Approximate values from a learned model for real and hypothetical materials.

Q: What does ML-r²SCAN+rVV10 give for monolayer MoSe2 on 1T-TaSe2?
A: The work per unit area to rigidly separate the interface is 0.30 J/m2.

Q: What does ML-DFT (r2SCAN) give for CaCu(SeS3)2 in Pmn21?
A: The CBM effective mass is 4.2 m_e.

Task: estimate the ML-r²SCAN+rVV10 result for an ErMg(100)/YAlO3(001) junction (remark: this method failed a lab check).
Answer: work of separation 2.07 J/m2

Q: What does ML-r²SCAN+rVV10 with HSE06 band edges give for yttrium-site scandium in CaYCuTeSe2 in Cmcm, #63 (remark: further charges may be stable)?
A: The (0/-) CTL above the VBM is 1.53 eV.